Surrogate-model predictions

Q: What does ML-estimated r2SCAN+rVV10 give for a polar orthorhombic ZrO2(210)/Ca2SiO4(010) junction?
A: The work of separation per unit area is 2 J/m2.

Q: What does ML-estimated r2SCAN+rVV10 give for a Pd2Si(0001)/monoclinic MoO2(010) junction?
A: The work of separation per unit area is 1.4 J/m2.

Q: What does ML-estimated r2SCAN+rVV10 give for Ni(111) on NbN(110) (rock salt structure) (remark: this method has passed no lab check, and failed one on pairs that react)?
A: The interface separation energy is 3.6 J/m2.

Task: estimate the ML-estimated r2SCAN+rVV10 result for Im-3m W(110) on P-3m1 Pd3P2S8(0001) (remark: this method failed a lab check: work of separation).
Answer: work of separation per unit area 1.5 J/m2

Task: estimate the ML-estimated r2SCAN+rVV10 result for Pm-3m BaZrO3(100) on I-42d CdSnP2(100).
Answer: work of separation per unit area 0.6 J/m2

Task: estimate the ML-estimated r2SCAN+rVV10 result for a GdNbO4(22-1)/FeSi2(010) junction.
Answer: work of separation per unit area 1.1 J/m2

Task: estimate the ML-estimated r2SCAN+rVV10 result for the Ce(001)–HfSi2(101) interface (remark: this method has passed no lab check, and failed one on pairs that react).
Answer: interface separation energy 2.9 J/m2

Task: estimate the ML-estimated r2SCAN+rVV10 result for a hexagonal Co(0001)/WTe2(001) junction.
Answer: work of separation per unit area 1.1 J/m2